Estimates from a network trained on simulations for materials that may not exist:

## orthorhombic Co₅Ge₄Y₂ (Fmmm, #69)
ML-r2SCAN results
elastic constant (C13): 84 GPa

## cubic GePdZr (F4̄3m, #216), for T = 300 K
ML-r2SCAN results
frequency below which heat is carried (90%): 155 cm-1